pyrochlore bismuth ruthenate (111)/tetragonal germanium dioxide (100) junction, coincidence cell 2
functional: ML-r2SCAN+rVV10
remark: this method failed a lab check
interfacial work of separation: 0.91 J/m2

orthorhombic hafnium pentatelluride (010)/rhombohedral gallium oxide (0001) junction
functional: ML-r2SCAN+rVV10
remark: this method failed a lab check
interfacial work of separation: 0.35 J/m2

tetragonal yttrium phosphate (110)/orthorhombic ZrPtGe(100) junction, coincidence cell 2
functional: ML-r2SCAN+rVV10
remark: this method failed a lab check
interfacial work of separation: 1.53 J/m2

trigonal tin diselenide (0001)/orthorhombic ScAlN2(110) [wurtzite (10-10)] junction, coincidence cell 2
functional: ML-r2SCAN+rVV10
remark: this method failed a lab check
interfacial work of separation: 0.62 J/m2

tetragonal titanium trialuminide (112)/hexagonal molybdenum ditelluride (0001) junction, coincidence cell 2
functional: ML-r2SCAN+rVV10
remark: this method failed a lab check
interfacial work of separation: 0.72 J/m2

orthorhombic RbO(011)/orthorhombic potassium cuprate(III) (110) junction
functional: ML-r2SCAN+rVV10
remark: this method failed a lab check
interfacial work of separation: 0.39 J/m2

tetragonal TiAlN2(001) [rock salt (100)]/cubic rhodium silicide (100) junction
functional: ML-r2SCAN+rVV10
remark: this method failed a lab check
interfacial work of separation: 2.60 J/m2

MoSi2-type TaNi2(001)/tetragonal iron trigallide (111) junction
functional: ML-r2SCAN+rVV10
remark: this method failed a lab check
interfacial work of separation: 3.72 J/m2

bcc lithium(111)/monoclinic tantalum trisulfide (10-1) junction
functional: ML-r2SCAN+rVV10
remark: this method failed a lab check
interfacial work of separation: 2.03 J/m2

fluorite calcium fluoride (110)/monoclinic manganese phosphorus trisulfide (001) junction
functional: ML-r2SCAN+rVV10
remark: this method failed a lab check
interfacial work of separation: 0.26 J/m2

hexagonal carbon(0001)/tetragonal TiAlN2(110) [rock salt (100)] junction, coincidence cell 3
functional: ML-r2SCAN+rVV10
remark: this method failed a lab check
interfacial work of separation: 0.68 J/m2

α-Mg3Sb2(10-11)/rhombohedral cadmium chloride (0001) junction
functional: ML-r2SCAN+rVV10
remark: this method failed a lab check
interfacial work of separation: 0.24 J/m2

cubic rubidium chloride (100)/tetragonal thulium oxyiodide (001) junction
functional: ML-r2SCAN+rVV10
remark: this method failed a lab check
interfacial work of separation: 0.19 J/m2

P21/c Co2Al9(001) on I4/mcm Ta5Ge3(110)
functional: ML-r2SCAN+rVV10
remark: this method failed a lab check
interfacial work of separation: 3.94 J/m2

NaTl-type LiGa(110)/cubic YPo(100) junction
functional: ML-r2SCAN+rVV10
remark: this method failed a lab check
interfacial work of separation: 1.11 J/m2

orthorhombic calcium titanate (001)/cubic iron disulfide (100) junction
functional: ML-r2SCAN+rVV10
remark: this method failed a lab check
interfacial work of separation: 1.27 J/m2

hexagonal magnesium(0001)/cubic titanium nitride (100) junction
functional: ML-r2SCAN+rVV10
remark: this method failed a lab check
interfacial work of separation: 1.04 J/m2

rhombohedral gallium oxide (10-11)/orthorhombic IrGe(001) junction
functional: ML-r2SCAN+rVV10
remark: this method failed a lab check
interfacial work of separation: 1.64 J/m2

R-3c Ga2O3(01-12) on C2/c Li3TaO4(001)
functional: ML-r2SCAN+rVV10
remark: this method failed a lab check
interfacial work of separation: 2.39 J/m2

cubic indium arsenide (110)/cubic lead selenide (100) junction
functional: ML-r2SCAN+rVV10
remark: this method failed a lab check
interfacial work of separation: 0.48 J/m2

C2/m Ni3Sn4(20-1) on P-3m1 Ba5Ta4O15(0001)
functional: ML-r2SCAN+rVV10
remark: this method failed a lab check
interfacial work of separation: 0.66 J/m2

orthorhombic SrCaSi(001)/orthorhombic ruthenium diantimonide (010) junction
functional: ML-r2SCAN+rVV10
remark: this method failed a lab check
interfacial work of separation: 1.48 J/m2

cubic ruthenium aluminide (110)/orthorhombic ruthenium diantimonide (110) junction
functional: ML-r2SCAN+rVV10
remark: this method failed a lab check
interfacial work of separation: 2.52 J/m2

cubic carbon(100)/rhombohedral gallium oxide (0001) junction
functional: ML-r2SCAN+rVV10
remark: this method failed a lab check
interfacial work of separation: 1.41 J/m2